Predictions of a model fitted to DFT for possibly hypothetical materials:

When ordered YSb0.75As0.25 in Pmm2 is calculated with ML-DFT (r2SCAN), the formation energy is -1.41 eV per atom.
We ran ML-DFT (r2SCAN) on Sc7InFeB7O24 in P-1 and found that its mean lattice thermal conductivity with one isotope of each element at 300 K by the Boltzmann equation in r2SCAN is 7.6 W/(m K).
We ran an ML model of the study of a defect (r2SCAN+rVV10, against HSE06's band edges) on interstitial H in NbRhSn in F-43m (remark: further charges may be stable) and found that its defect's formation energy in mid-gap, under the growth that favours it is 1.10 eV.
We ran ML-r2SCAN+rVV10 with HSE06 band edges on an Y_In center in InAlTe3 in Cc (optimal growth conditions for forming the defect) (remark: further charges may be stable) and found that its formation energy with Fermi level in mid gap is 1.26 eV.
We ran ML-DFT (r2SCAN) on Nb2SiAsRu2 in P-62m and found that its predicted band gap is 0.00 eV.
We ran ML-r2SCAN+rVV10 on melt-quenched amorphous Bi0.56Zr0.31Al0.13Ox (remark: a learned potential made the glass) and found that its Young's modulus is 69 GPa.
When a (10-11) slab of MoAl2 in P6_222 is calculated with ML-RPBE, the adsorption energy of H by RPBE is -0.42 eV.
We ran ML-hybrid DFT (HSE06) on ScNbN2 in P6_3/mmc and found that its formation energy is -1.77 eV per atom.
When MnFeSiO4 in Pnma is calculated with ML-r2SCAN+U (remark: without LO-TO splitting), the highest zone-center phonon is 964 cm⁻¹.
We ran ML-DFT (r2SCAN) on a dilute Sc solute in bcc Mo and found that its heat of solution from its element is -0.13 eV.
We ran ML-DFT (r2SCAN) on SrTa2La3 in Cmcm and found that its formation energy is 0.18 eV per atom.
When a (1-10) slab of Pd3IrNi2Bi2 in P1 is calculated with ML-DFT (r2SCAN), the adsorption energy of CO by r2SCAN is -2.17 eV.
We ran ML-r2SCAN+rVV10 on C12H16CoN2O8 in P-1 and found that its hole mass is 18.7 m_e.
We ran an ML model of a dielectric-dependent hybrid + spin-orbit coupling on Sr0.5Ca0.5SnO3/BaSnO3 on a (001) LaInO3 substrate (remark: this method failed a lab check) and found that its hole barrier from the first layer into the second is -0.12 eV.
We ran ML-DFT (r2SCAN) on a (021) slab of Ag2HfTe3 in C2/m and found that its ionization energy is 5.19 eV.
When Ti2MgPt2 in P4/mbm is calculated with ML-r2SCAN+rVV10, the shear modulus is 59 GPa.